Surrogate-model predictions

Task: estimate the estimated hybrid DFT (HSE06) result for a complex of a substitutional lanthanum impurity at the hafnium site and an oxygen interstitial in monoclinic HfO2 [P21/c, #14] (remark: shallow levels aren't counted).
Answer: (2+/+) CTL above the VBM 0.45 eV

Task: estimate the ML-predicted hybrid DFT (HSE06) result for a complex of a substitutional boron impurity at the silicon site and a substitutional antimony impurity at the silicon site in Si2N2O [Cmc21, #36] (remark: shallow levels aren't counted).
Answer: (+/0) CTL above the VBM 0.41 eV